Every entry in this file is a machine-learned estimate of what the listed functional would return, not a calculated or measured result. Some random noise has been added.

Result for a vacancy on the O sublattice as a nearest neighbour of the Si_Be substitutional defect in wurtzite BeO, estimated HSE06 level, association energy (energy released on pairing, with all species neutral): 0.5 eV.
The estimated HSE06 result for the pair binding strength (energy by which the neutral pair lies below its separate neutral constituents) of the nearest-neighbour pair of Nb on the Si sublattice and one Cl atom in place of a host Si atom in silicon is about 2.65 eV.
Result for Nb at a site normally held by Si and a single Y atom replacing Si on neighbouring sites in SiGe, ordered as zinc blende (the real alloy is random), estimated HSE06 level, pair binding strength (energy by which the neutral pair lies below its separate neutral constituents): 1.51 eV.
Density functional theory with estimated r2SCAN+rVV10 puts the film-substrate work of separation (including relaxation, with the impurity remaining on the surface where it is more stable) for Mg(0001) on Mo2C(111) (ζ-Fe2N structure) with H at 0.17 monolayer coverage where the two meet (remark: this method has passed no lab check, and failed one on pairs that react) at 2.8 J/m².
The estimated r2SCAN+rVV10 work of separation after relaxation for the Al(111)/rock salt-type LiF(001) junction incorporating 3.5 atoms/nm² of S (remark: this method failed a lab check: a work of adhesion's change between two substrates) is about 0.43 J/m2.
For the Cr(110)/rock salt-type VN(110) boundary decorated with O at a dose of 1.1e15 cm^-2 (remark: this method has passed no lab check, and failed one on pairs that react), the interfacial work of separation (both surfaces relaxed, impurity retained by the one that binds it more strongly) expected from estimated r2SCAN+rVV10 is about 1.5 J/m2.
The estimated HSE06 functional places the pair dissociation energy (energy needed to split the neutral pair into isolated neutral defects) for the Ti_i defect paired with a single C atom replacing O at nearest-neighbour distance in rutile GeO2 at 4.35 eV.
The dopant segregation energy (positive if the dopant prefers the semiconductor interior to every interface site) obtained with estimated r2SCAN for interstitial Li sitting between the Ti3Rh5 film and the Si(110) surface (remark: an idealized interface) is -1.1 eV.
Applied to N on a host lattice site at the interface between Lu5Si3 and Ge(001) (remark: an idealized interface), estimated r2SCAN gives the bulk-to-interface segregation energy as about -3.9 eV.
Our estimated r2SCAN estimate of the bulk-to-interface transfer energy (dopant energy at the best interface site minus that in the semiconductor) for a single Au interstitial sitting between the amorphous Sc0.9Hf0.1O1.55 film and the Si(001) surface (remark: an idealized interface; a learned potential made the glass) is about -1.84 eV.
Next is TiB(101) (FeB structure) covered first with 2.9 atoms of N per square nanometre and then with Cr(110) (remark: not checked against measurements), where estimated r2SCAN puts the relaxed adhesion energy (work per area to split the interface, minimized over which surface keeps the impurity) at about 3.54 J/m2.
